Surrogate-model predictions

ML-predicted r2SCAN+rVV10 gives fcc Cu (111) on top of face-centered cubic Pd (110) a W_sep of 3.5 J/m^2. ML-predicted r2SCAN+rVV10 gives cubic LaSn3 (110) on top of cubic Laves phase MgCu2 (110) a W_sep of 2.2 J/m^2. ML-predicted r2SCAN+rVV10 predicts that P63/mmc Ti3Al(0001) on I-4 Ti3Ge(101) has a W_sep of 3.8 J/m^2. ML-predicted r2SCAN+rVV10 gives monoclinic Nb2Se (001) on top of L12 ThRh3 (110) a W_sep of 2.7 J/m^2. ML-predicted r2SCAN+rVV10 predicts that Cu3Au-type HfIr3 (100) on top of cubic NaCl (100) (remark: this method failed a lab check: work of separation) has a W_sep of 1 J/m^2. ML-predicted r2SCAN+rVV10 gives cubic V3Si (100) on top of cubic CoAl (100) a W_sep of 5.8 J/m^2. ML-predicted r2SCAN+rVV10 gives cubic HfC (100) on top of hexagonal Tb (10-11) a W_sep of 2.5 J/m^2. ML-predicted r2SCAN+rVV10 gives orthorhombic ZnCl2 (100) on top of monoclinic BiVO4 (110) a W_sep of 0.7 J/m^2.